Machine-learning estimates, not calculations

Compound	Theory	Work of separation [J/m²]
Cmcm FeAl6(001) on P63/mmc Ta4AlC3(0001)	estimated r²SCAN+rVV10	4
R-3c Al2O3(01-12) on P63/mmc Na3Sb(10-10)	estimated r²SCAN+rVV10	0.7